{"formula": "Rb2CaCdF6", "sg": "P4/mbm, no. 127", "xc": "ML-DFT-r2SCAN", "remark": "without LO-TO splitting", "ω_max(Γ) [cm^-1]": 508}
{"formula": "SmOBr (samarium oxybromide)", "sg": "C2/m, no. 12", "xc": "ML-DFT-r2SCAN", "static εr": 10.1}
{"formula": "Ir(111) on B-ended MgB2(0001) (aluminium diboride structure)", "xc": "ML-r2SCAN+rVV10", "remark": "this method failed a lab check", "separation work [J/m²]": 5.02}
{"formula": "NaAsTeO6", "sg": "P-31c, no. 163", "xc": "ML-DFT-r2SCAN", "static εr": 7.3}
{"formula": "Sr2ThGe4O12", "sg": "P4/nbm, no. 125", "xc": "ML-DFT-r2SCAN", "bulk modulus K [GPa]": 114}
{"formula": "Zr3Te2Mo6P7", "sg": "Pnma", "case": "(100) surface", "xc": "ML-DFT-r2SCAN", "vacuum work function [eV]": 4.71}
{"formula": "crystalline Si3PtC4 on ZrO2", "xc": "ML-DFT-r2SCAN", "remark": "a learned potential made the glass; this method failed a lab check", "EWF [eV]": 4.08}
{"formula": "NiV2O6 (nickel metavanadate)", "sg": "Pbcn, no. 60", "xc": "ML-r2SCAN+rVV10", "predicted electronic band gap [eV]": 1.60}
{"formula": "face-centered cubic elemental silver", "case": "dilute Ba impurity", "xc": "ML-DFT-r2SCAN", "solution energy relative to the elemental solute [eV]": 1.05}
{"formula": "GdInO3(10-10)/Ag3PS4(100)", "xc": "ML-r2SCAN+rVV10 with HSE06 band edges", "remark": "4f levels left out", "Ev(GdInO3) - Ev(Ag3PS4) [eV]": -1.20}
{"formula": "P2Ti2O9/monolayer MoSe2 interface", "xc": "ML-r2SCAN with hybrid band edges", "remark": "a learned potential made the glass; this method failed a lab check", "electron tunneling barrier [eV]": 0.21}
{"formula": "Fm-3m La(111) on I-42m Cu2CdSnTe4(101), fit 3", "xc": "ML-r2SCAN+rVV10 with HSE06 band edges", "remark": "this method failed a lab check", "ΦBn [eV]": 0.05}